A fitted model's guesses for possibly hypothetical materials (not simulated directly)

NiHf3 (P63/mmc) was studied in ML-r2SCAN meta-GGA, where its ε″ (interband, 0.5 eV) equals 70. Within ML-r2SCAN meta-GGA, Y10Mg4Cu3Ru3 (C2) is found to have an ε″ (interband, 0.5 eV) of 82. Within ML-r2SCAN meta-GGA, V2PtH (R-3m) is found to have an ε″ (interband, 0.5 eV) of 67. Hf2Zr7GaCo8Cu4 (P4/mmm) was studied in ML-r2SCAN meta-GGA, where its ε″ (interband, 0.5 eV) equals 56. Within ML-r2SCAN meta-GGA, ZrIr2Al8 (Immm) is found to have an ε″ (interband, 0.5 eV) of 33. Within ML-r2SCAN meta-GGA, Y2RuFe (P21/m) is found to have an ε″ (interband, 0.5 eV) of 47. Ca3Ta3Ir2Pd (Amm2) was studied in ML-r2SCAN meta-GGA, where its ε″ (interband, 0.5 eV) equals 52. LaY2Ga (P4/mmm) was studied in ML-r2SCAN meta-GGA, where its ε″ (interband, 0.5 eV) equals 43.